Machine-learning estimates, not calculations

We ran estimated HSE06 on an As atom occupying a Hf site paired with P in place of one Hf atom in monoclinic HfO2 (remark: shallow levels aren't counted) and found that its ε(0/-2) − E_V is 4.17 eV.

We ran surrogate HSE06 on the Sn_Al-Ni_i pair in corundum (Al2O3) (remark: shallow levels aren't counted) and found that its transition level for +1/0 relative to the VBM is 5.67 eV.

We ran ML-predicted HSE06 on a nearest-neighbor pair of an extra, interstitial F atom and Nb on the Si site in low quartz (SiO2) (remark: shallow levels aren't counted) and found that its -1/-2 level, VBM-referenced is 6.96 eV.

When substitutional Mg on the Zn site paired with I on the O sublattice at nearest-neighbour distance in wurtzite ZnO is calculated with ML-estimated HSE06 (remark: shallow levels aren't counted), the transition level above valence band (+2/+1) is 0.11 eV.

When the Ba_Ga-Na_Ga pair in zinc-blende GaAs is calculated with ML-predicted HSE06 (remark: shallow levels aren't counted), the -2/-3 thermodynamic level (from VBM) is 0.96 eV.

When a complex of B on the Zr site and a B_Zr substitution in baddeleyite (ZrO2) is calculated with estimated HSE06 (remark: shallow levels aren't counted), the +2/+1 thermodynamic level (from VBM) is 0.98 eV.

We ran ML-estimated HSE06 on a nearest-neighbor pair of a N_i interstitial and an extra, interstitial hydrogen atom in rutile SnO2 [P42/mnm] (remark: shallow levels aren't counted) and found that its E(+2/0) − E_VBM is 1.39 eV.

We ran ML-predicted HSE06 on a vacancy on the Ga site beside W substituting for Ga in beta-Ga2O3 (remark: shallow levels aren't counted) and found that its transition level above valence band (-1/-2) is 3.61 eV.

We ran ML-estimated HSE06 on P on Si's site next to S on O's site in zircon-type HfSiO4 (remark: shallow levels aren't counted) and found that its (+1/-1) level measured from the valence band maximum is 5.42 eV.

We ran surrogate HSE06 on the Mg_Si-Sn_Si complex in 4H-SiC [P63mc] (remark: shallow levels aren't counted) and found that its (-1/-2) level measured from the valence band maximum is 1.22 eV.

We ran ML-estimated HSE06 on Ge on the Zr site paired with a Li_i interstitial in Hf0.5Zr0.5O2 in hafnia's polar orthorhombic form, with Hf and Zr in alternate (001) planes (remark: shallow levels aren't counted) and found that its +1/-1 level, VBM-referenced is 4.01 eV.

We ran ML-estimated HSE06 on a complex of As in place of one Zn atom and Mg substituting for Zn in crystalline InGaZnO4, with Ga and Zn ordered in rows (remark: shallow levels aren't counted) and found that its energy of the +3/+2 transition above the valence band top is 1.69 eV.

We ran estimated HSE06 on Sc at a site normally held by In immediately neighbouring La substituting for In in bixbyite In2O3 [Ia-3] (remark: shallow levels aren't counted) and found that its ε(+1/0) referenced to the valence band edge is 0.51 eV.

When the Hf_Ga-O_N complex in alpha-GaN is calculated with ML-HSE06 (remark: shallow levels aren't counted), the position of the +2/0 level above the VBM is 3.06 eV.

When arsenic at a zirconium site next to yttrium on the silicon site in ZrSiO4 [I41/amd] is calculated with surrogate HSE06 (remark: shallow levels aren't counted), the transition level above valence band (-2/-4) is 6.05 eV.

When a nearest-neighbor pair of a vacancy on the Si site and an Au atom occupying a Si site in zinc-blende SiGe (an ordered alloy) is calculated with surrogate HSE06 (remark: shallow levels aren't counted), the transition level above valence band (-1/-2) is 0.73 eV.

We ran estimated HSE06 on a complex of Al on the C site and a Cl_i interstitial in C [Fd-3m] (remark: shallow levels aren't counted) and found that its transition level above valence band (0/-1) is 4.22 eV.

We ran ML-HSE06 on Nb on Mg's site next to Ti on Mg's site in B1 MgO (remark: shallow levels aren't counted) and found that its ε(+3/+2) above the valence band maximum is 3.31 eV.

We ran ML-HSE06 on a nearest-neighbor pair of Sr in place of one In atom and substitutional Li on the In sublattice in zinc-blende InP [F-43m] (remark: shallow levels aren't counted) and found that its (0/-1) level measured from the valence band maximum is 0.36 eV.

We ran surrogate HSE06 on substitutional iron on the aluminum sublattice beside carbon in place of one nitrogen atom in wurtzite AlN [P63mc] (remark: shallow levels aren't counted) and found that its thermodynamic +1/0 level above the valence band is 0.7 eV.

When a Zr_La substitution beside Se in place of one O atom in hexagonal La2O3 [P-3m1] is calculated with surrogate HSE06 (remark: shallow levels aren't counted), the ε(+7/+5) above the valence band maximum is 0.57 eV.

We ran surrogate HSE06 on a complex of Fe at a site normally held by Si and one O atom in an interstitial position at nearest-neighbour separation in β-Si3N4 (remark: shallow levels aren't counted) and found that its transition level above valence band (+1/0) is 0.07 eV.

When the Br_Ge-Cl_i pair in germanium is calculated with surrogate HSE06 (remark: shallow levels aren't counted), the +2/+1 thermodynamic level (from VBM) is 0.35 eV.

We ran estimated HSE06 on a complex of a Zn_Al substitution and an extra, interstitial K atom in rhombohedral LaAlO3 (remark: shallow levels aren't counted) and found that its ε(+2/+1) above the valence band maximum is 0.31 eV.

When the As_O-O_Ti pair in anatase TiO2 is calculated with ML-predicted HSE06 (remark: shallow levels aren't counted), the -1/-2 thermodynamic level (from VBM) is 3.35 eV.

We ran ML-HSE06 on the nearest-neighbour pair of a single Ta atom replacing Mo and substitutional Mg on the Mo site in 2H-MoS2 [P63/mmc] (remark: shallow levels aren't counted) and found that its transition level for -1/-2 relative to the VBM is 0.77 eV.

When Be on Si's site next to Cl on Si's site in diamond cubic Si is calculated with ML-estimated HSE06 (remark: shallow levels aren't counted), the 0/-1 thermodynamic level (from VBM) is 1.12 eV.

We ran surrogate HSE06 on the Li interstitial paired with Hf on the Al sublattice at nearest-neighbour distance in zinc-blende AlAs [F-43m] (remark: shallow levels aren't counted) and found that its transition level above valence band (+2/+1) is 1.55 eV.

When Re at a Zn site paired with substitutional Te on the Zn sublattice in ZnTe [F-43m] is calculated with ML-predicted HSE06 (remark: shallow levels aren't counted), the E(+1/0) − E_VBM is 1.08 eV.

We ran ML-estimated HSE06 on F substituting for O immediately neighbouring one Ni atom in an interstitial position in wurtzite BeO (remark: shallow levels aren't counted) and found that its E(+3/+2) − E_VBM is 1.99 eV.

When a single P atom replacing S and an interstitial Li atom on neighbouring sites in zinc-blende ZnS is calculated with ML-predicted HSE06 (remark: shallow levels aren't counted), the location of ε(+1/0) above the valence band edge is 0.27 eV.

We ran ML-HSE06 on the nearest-neighbour pair of S at a site normally held by N and a single Y atom replacing Si in orthorhombic Si2N2O (remark: shallow levels aren't counted) and found that its energy of the +2/+1 transition above the valence band top is 0.02 eV.